Predictions of a model fitted to DFT for possibly hypothetical materials.

a-Si₀.₈₂Hf₀.₁₃Zr₀.₀₅OxNy (N/(N+O) = 0.2) by ML-r2SCAN with HSE06's shift (remark: a learned potential made the glass; this method failed a lab check) → estimated band gap energy by the Tauc method 4.7 eV
PbSnO₃/Sr₀.₅Ba₀.₅TiO₃ heterojunction on a (001) BaTiO₃ substrate by an ML model of a dielectric-dependent hybrid + spin-orbit coupling (remark: this method failed a lab check) → VBO (PbSnO₃ relative to Ba₀.₅Sr₀.₅TiO₃) 0.2 eV
a-Si₀.₉₃Ge₀.₀₇O₂ by ML-r2SCAN+rVV10 (remark: a learned potential made the glass) → Young modulus 66 GPa
Sc₂(SeO₃)₃ (scandium selenite) in R3m by ML-r2SCAN+rVV10 → electron effective mass 3 m0
film of CaPdF₆(011̄2) [R3̄] on Li₂S(110) [Fm3̄m], coincidence cell 3 by ML-r2SCAN+rVV10 with HSE06 band edges → VBO (CaPdF₆ relative to Li₂S) -3.0 eV
a-Ta₀.₅₅Ge₀.₄₅O₂.₂₇₅ by ML-r2SCAN with HSE06's shift (remark: a learned potential made the glass; this method failed a lab check) → estimated band gap energy by the Tauc method 5.0 eV
HfNi₂Si₂/CdTe(001) interface by ML-DFT (r2SCAN) → interface energy E_int 1.1 J m-2
Lu₄TiO₈ in Cmc2₁ by ML-PBE0 → ε_∞ 3.6
Zr₆ZnIn₅ in Cmmm by ML-DFT (r2SCAN) → estimated energy gap 0.0 eV
A15 tungsten, nickel dissolved at low concentration by ML-DFT (r2SCAN) → enthalpy of dissolution of the solute from its elemental form 0.7 eV
Mg₂Ge₃O₈ (001) in Cc by ML-DFT (r2SCAN) → surface energy σ 1.2 J m-2
Y8MnIn3Te4 in P21/m by ML-r2SCAN, quasi-harmonic to first order → r²SCAN orientation-averaged coefficient of linear thermal expansion at 300 K 12 ppm/°C
InPO₄ (indium phosphate) in Cmcm, Fe interstitial, in the growth that favours it most by ML-r2SCAN with HSE06 band edges (remark: further charges may be stable) → defect formation energy at mid-gap 0.7 eV
CdIn2SnAs4 in I-42m, (110) surface, from the bulk band edges by ML-r2SCAN+rVV10 → ionisation energy 5.1 eV
Nd2HgO4 in P1 by ML-DFT (r2SCAN) → electron effective mass 1.2 m0
Rb3SrBr5 in I4/mcm by ML-r2SCAN+rVV10 → estimated energy gap 4.5 eV
BaMnS2 in P4/nmm, (210) surface by ML-DFT (r2SCAN) → ionisation energy 4.2 eV
Hf₂PbO in Cmmm by ML-DFT (r2SCAN) → electron-phonon resistivity at 300 K 32 uOhm cm
Ir (iridium) in Fm3̄m, strontium dissolved at low concentration by ML-DFT (r2SCAN) → enthalpy of dissolution of the solute from its elemental form 3.5 eV
Ni₅Ga₃/Si(110) interface, with segregated Ge by ML-DFT (r2SCAN) → interface energy E_int 0.3 J m-2
monolayer WSi₂N₄ supported on As(0001) by ML-r2SCAN+rVV10 → work of separation without relaxation 0.3 J m-2
CuCo₃O₆ (001) in P1̄ by ML-DFT (r2SCAN) → E_vac − E_F 6.2 eV
Be₂₇PoS₂₆ in F4̄3m, neutral vacancy on the S sublattice, S-rich by ML-DFT (r2SCAN) → formation enthalpy 4.9 eV
Ti₂NiTe₂S₂ (110) in Pmm2 by ML-RPBE → energy of hydrogen adsorption with the revised Perdew–Burke–Ernzerhof (RPBE) functional 0.0 eV
Ba₈Mg₂Ag in C2/m by ML-DFT (r2SCAN) → ω_p 1.5 eV
HfZr₂P (100) in P4₂/n by an ML model of the study of adsorption in HSE06+D4 (starting from r2SCAN's structures) → adsorption energy E_ads of HCOO calculated using HSE06 with the D4 dispersion correction -3.9 eV
Sr₂Ru₂O₇ in Ima2 by ML-DFT (r2SCAN) → modulus of rigidity (G) 79 GPa
CsAmS₂ in R3̄m by ML-hybrid DFT (HSE06) → estimated energy gap 1.3 eV
film of GeS(100) [Pnma] on SrTiN₂(001) [P4/nmm] by ML-r2SCAN+rVV10 with HSE06 band edges → VBO (GeS relative to SrTiN₂) -0.1 eV
Hg₀.₃₁₂₅Zn₀.₆₈₇₅S₀.₃₁₂₅Se₀.₆₈₇₅/Ge₀.₅Si₀.₅ heterojunction on a (001) Si₀.₇₅Ge₀.₂₅ substrate by ML-HSE06 + spin-orbit coupling (remark: this method failed a lab check) → VBO (Hg₀.₃₁₂₅Zn₀.₆₈₇₅S₀.₃₁₂₅Se₀.₆₈₇₅ relative to Si₀.₅Ge₀.₅) -0.7 eV
bilayer ClTe by ML-r2SCAN+rVV10 (remark: this method failed a lab check) → work of separation 0.28 J m-2
Nb₂BRh in P4/mmm by ML-DFT (r2SCAN) → ΔH_f -0.5 eV per atom